Estimated by a model fitted to DFT

Task: estimate the ML-r2SCAN+rVV10 result for a P63/mmc Zr(10-11)/P63/mmc Tm(0001) junction.
Answer: interfacial work of separation 2.88 J/m^2

Q: What does ML-r2SCAN+rVV10 give for Pm-3m LaPd3(100) on R-3m RbTmS2(0001) (remark: this method failed a lab check: work of separation)?
A: The interfacial work of separation is 0.47 J/m^2.

Q: What does ML-r2SCAN+rVV10 give for a P6/mmm AlB2(10-12)/R3c BaB2O4(11-20) junction (remark: this method failed a lab check: work of separation)?
A: The interfacial work of separation is 1 J/m^2.

Task: estimate the ML-r2SCAN+rVV10 result for a P2/c YTaO4(010)/R-3m RbErO2(10-14) junction.
Answer: interfacial work of separation 0.99 J/m^2

Q: What does ML-r2SCAN+rVV10 give for a Pnma LaRhO3(100)/I4/mmm BaO2(001) junction?
A: The interfacial work of separation is 0.99 J/m^2.

Q: What does ML-r2SCAN+rVV10 give for a P-3m1 Co2AlSi2(01-11)/Pm-3m TaIr3(100) junction?
A: The interfacial work of separation is 5.34 J/m^2.

Q: What does ML-r2SCAN+rVV10 give for P63/mcm Zr5Al3C(0001) on Pnma ThS2(001) (remark: this method failed a lab check: work of separation)?
A: The interfacial work of separation is 2.19 J/m^2.

Task: estimate the ML-r2SCAN+rVV10 result for a P63/mmc TaS2(0001)/Fm-3m Co(100) junction.
Answer: interfacial work of separation 1.96 J/m^2

Task: estimate the ML-r2SCAN+rVV10 result for P63/mmc Ru(0001) on P-3m1 CaI2(0001) (remark: this method failed a lab check: work of separation).
Answer: interfacial work of separation 0.35 J/m^2

Q: What does ML-r2SCAN+rVV10 give for an I4/mmm VNi3(001)/R-3c ScBO3(10-14) junction (remark: this method failed a lab check: work of separation)?
A: The interfacial work of separation is 1.37 J/m^2.

Task: estimate the ML-r2SCAN+rVV10 result for Pt3Sn(111) on C-ended W2C(110) (ζ-Fe2N structure) (remark: this method has passed no lab check, and failed one on pairs that react).
Answer: interfacial work of separation 2.9 J/m^2

Q: What does ML-r2SCAN+rVV10 give for Cmcm ScGe(111) on Pm-3m Ti3InN(100)?
A: The interfacial work of separation is 2.79 J/m^2.

Task: estimate the ML-r2SCAN+rVV10 result for a Pm-3m BaNbO3(110)/Fm-3m CoO(100) junction (remark: this method failed a lab check: work of separation).
Answer: interfacial work of separation 1.04 J/m^2

Q: What does ML-r2SCAN+rVV10 give for a Fddd TiSi2(010)/Cmc21 Mg2PN3(100) junction (remark: this method failed a lab check: work of separation)?
A: The interfacial work of separation is 1.17 J/m^2.

Q: What does ML-r2SCAN+rVV10 give for a Fd-3m YRh2(111)/P-3m1 ZrTe2(0001) junction?
A: The interfacial work of separation is 1.75 J/m^2.

Task: estimate the ML-r2SCAN+rVV10 result for a R-3m CdCl2(0001)/P-1 Bi4O7(010) junction.
Answer: interfacial work of separation 0.23 J/m^2

Task: estimate the ML-r2SCAN+rVV10 result for La(111)/Al-terminated 211 MAX-type Ti2AlC(0001) (remark: this method has passed no lab check, and failed one on pairs that react).
Answer: interfacial work of separation 2.22 J/m^2

Q: What does ML-r2SCAN+rVV10 give for a Fm-3m Co2FeAl(111)/R-3m CsICl2(11-20) junction (remark: this method failed a lab check: work of separation)?
A: The interfacial work of separation is 1.77 J/m^2.

Q: What does ML-r2SCAN+rVV10 give for a P63/mmc Zr2InN(0001)/Pa-3 PdAs2(111) junction?
A: The interfacial work of separation is 3.76 J/m^2.

Q: What does ML-r2SCAN+rVV10 give for a Cmc21 WP2(021)/Fm-3m TaN(100) junction?
A: The interfacial work of separation is 2.4 J/m^2.

Task: estimate the ML-r2SCAN+rVV10 result for a P63/mmc Er(0001)/Pm-3m ErMg(111) junction.
Answer: interfacial work of separation 2.34 J/m^2

Task: estimate the ML-r2SCAN+rVV10 result for an I4/mcm TiSb2(112)/Pm-3m ZrIr3(111) junction.
Answer: interfacial work of separation 3.43 J/m^2

Task: estimate the ML-r2SCAN+rVV10 result for a Pm-3m LaPd3(111)/Fd-3m LaMg2(111) junction.
Answer: interfacial work of separation 2.56 J/m^2

Q: What does ML-r2SCAN+rVV10 give for I4/mmm NbPd3(112) on Pm-3m ScRh3(111)?
A: The interfacial work of separation is 4.65 J/m^2.